Properties predicted by machine learning for real and hypothetical materials (not calculations).

compound & theory & remark & predicted Tauc gap [eV] \\
\hline
non-crystalline 31.8In2O3-48.5SnO2-19.7Al2O3 (mol%) & ML-r2SCAN with HSE06's shift & a learned potential made the glass; this method failed a lab check & 2.58 \\